Estimated by a model fitted to DFT

[estimated r2SCAN] zinc-blende CdTe, substitutional C on the Te sublattice diffusing with a Te vacancy, q = -2: rate-limiting migration barrier = 1.85 eV
[ML-HSE06] wurtzite GaN, 1NN complex of In at a site normally held by Ga with the C interstitial (remark: shallow levels aren't counted): 0/-1 transition level relative to the CBM (downward) = 0.25 eV